ML estimates

* Cu(001)/Hf-terminated HfB₂(0001): ML-r2SCAN+rVV10 (remark: this method failed a lab check) ideal work of separation (W_sep) 4.31 J/m²
* Re(0001) on TiN(110) (rock salt structure): ML-r2SCAN+rVV10 (remark: this method failed a lab check) ideal work of separation (W_sep) 4.02 J/m²